| compound | symmetry | method | ωp,max [eV] |
|---|---|---|---|
| CuBe2GeS4 | I-42m | ML-r2SCAN | 2.55 |